Estimates from a network trained on simulations.

[ML-HSE06 + spin-orbit coupling] In0.125Al0.8125Ga0.0625N/AlN on GaN(10−10) (remark: this method failed a lab check): electron barrier from the first layer into the second = 0.8 eV
[ML-HSE06 + spin-orbit coupling] cadmium selenide/In0.25Al0.75As0.25Sb0.75 heterojunction on CdSe0.8125Te0.1875(001) (remark: this method failed a lab check): electron barrier from the first layer into the second = 1.2 eV
[ML-HSE06 + spin-orbit coupling] InAlP (18.75% In)/gallium phosphide heterojunction on GaAs0.1875P0.8125(001) (remark: this method failed a lab check): electron barrier from the first layer into the second = 0.4 eV
[ML-HSE06 + spin-orbit coupling] In0.0625Al0.75Ga0.1875N/aluminum nitride heterojunction on Al0.75Ga0.25N(0001) (remark: this method failed a lab check): electron barrier from the first layer into the second = 0.8 eV
[ML-HSE06 + spin-orbit coupling] AlAs0.125P0.3125Sb0.5625/GaSb on InP(001) (remark: this method failed a lab check): electron barrier from the first layer into the second = 0.2 eV
[ML-HSE06 + spin-orbit coupling] In0.375Al0.625As0.4375Sb0.5625/gallium antimonide heterojunction on InP(001) (remark: this method failed a lab check): electron barrier from the first layer into the second = 0.0 eV
[ML-HSE06 + spin-orbit coupling] In0.1875Ga0.8125P0.8125Sb0.1875/In0.125Ga0.875As0.6875Sb0.3125 heterojunction on GaAs(001) (remark: this method failed a lab check): electron barrier from the first layer into the second = -0.3 eV
[ML-HSE06 + spin-orbit coupling] GaAsSb (31.25% Sb)/In0.3125Al0.6875As0.5625Sb0.4375 heterojunction on Zn0.75Mg0.25Te(110) (remark: this method failed a lab check): electron barrier from the first layer into the second = 0.8 eV
[ML-HSE06 + spin-orbit coupling] In0.75Ga0.25As0.75P0.25/InAsP (68.75% P) heterojunction on GaP0.375Sb0.625(110) (remark: this method failed a lab check): electron barrier from the first layer into the second = 0.1 eV
[ML-HSE06 + spin-orbit coupling] In0.25Al0.75As0.4375Sb0.5625/aluminum antimonide heterojunction on GaSb(001) (remark: this method failed a lab check): electron barrier from the first layer into the second = 0.2 eV
[ML-HSE06 + spin-orbit coupling] In0.125Ga0.875As0.625P0.375/Al0.25Ga0.75As0.375P0.625 heterojunction on InP(001) (remark: this method failed a lab check): electron barrier from the first layer into the second = 0.2 eV
[ML-HSE06 + spin-orbit coupling] GaAsP (75% P)/InAlP (18.75% In) heterojunction on AlP0.625Sb0.375(001) (remark: this method failed a lab check): electron barrier from the first layer into the second = -0.2 eV